Learned estimates of DFT results for real and hypothetical materials:

ML-r²SCAN run on BiPbGa(101) [I4mm, No. 107] finished: work function = 3.99 eV
ML-r²SCAN run on AuAg2Ca2(100) [C2/m, No. 12] finished: work function = 2.89 eV
ML-r²SCAN run on face-centered cubic aluminum, Si at infinite dilution finished: heat of solution from its element = 0.66 eV
ML-r2SCAN+rVV10 run on W3V4Li3S14 [P42/mnm, No. 136] (remark: without LO-TO splitting) finished: highest zone-center phonon frequency = 463 cm⁻¹
ML-r2SCAN+rVV10 run on Cs5SiN3 [Pnma] finished: formation energy = -0.39 eV per atom
ML-r²SCAN run on Al2Fe2GeRhSe2(130) [Cmcm, No. 63] finished: work function = 4.68 eV
ML-r²SCAN run on Ca8SrBaTe10 [I4/mmm, No. 139] finished: electronic permittivity by r2SCAN = 5.74
ML-r2SCAN+rVV10 with HSE06 band edges run on germanium(111) contacted by FeCo(110) (remark: this method failed a lab check) finished: electron barrier = 0.66 eV
an ML model of a dielectric-dependent hybrid + SOC run on lead metastannate/Ba0.5Sr0.5Hf0.25Ti0.75O3, strained to BaSn0.5Ge0.5O3 (001) (remark: this method failed a lab check) finished: electron barrier from the first layer into the second = -0.06 eV
ML-r²SCAN run on Cu5O10As2(110) [P-1, No. 2], from the bulk band edges finished: ionization potential = 6.44 eV
ML-r²SCAN run on Ba2LiFO6(210) [Fm-3m, No. 225] finished: surface energy = 0.49 J/m²
ML-r²SCAN run on LiFeP2O7 [P1] finished: electronic permittivity by r2SCAN = 3.27
ML-r²SCAN run on Sn4PdNi3La2 [I4/m, No. 87] finished: plasma frequency = 4.20 eV
an ML model of a dielectric-dependent hybrid + SOC run on β-Al1.5In0.5O3/β-AlIn0.25Ga0.75O3, strained to β-Al0.75Ga1.25O3 (−201) (remark: this method failed a lab check) finished: electron barrier from the first layer into the second = -0.34 eV
ML-r2SCAN+D3 run on S38Si27Ge19Se16 glass (remark: a learned potential made the glass) finished: formation energy = -0.33 eV/atom
ML-r2SCAN with HSE06 band edges run on dimolybdenum boride on aluminum arsenide (001) (remark: this method failed a lab check) finished: electron barrier = 0.88 eV